Estimates, from a fitted model

# ML-estimated band-gap energy [eV]
R$\bar{3}$m RbAlS$_{2}$ 4.43
CdMg$_{2}$Br$_{4}$H$_{2}$ 4.52
H6SrC4S6 3.63
Ba$_{0.2}$Sr$_{0.8}$BiClO$_{2}$ 3.51
YCrOS 0.94
EuMg$_{4}$V$_{6}$ClO$_{23}$ 2.74
Al$_{0.66}$Ga$_{0.34}$Sb$_{0.24}$As$_{0.76}$ 1.66
In$_{4}$Pb$_{9}$S$_{15}$ 1.03
RbW$_{2}$O$_{6}$ 2.50
La$_{2}$Sn$_{0.25}$Ge$_{0.75}$S$_{5}$ 2.47
I$_{0.04}$Br$_{0.96}$F$_{5}$ 4.09
Sr$_{0.2}$Be$_{0.8}$Te 2.49
SrK$_{2}$P$_{2}$S$_{6}$ 3.86
AgLiMnO$_{2}$ 2.23
NaFe(CrO$_{4}$)$_{2}$ 1.54
V$_{7}$GeSe$_{5}$Ag 0.50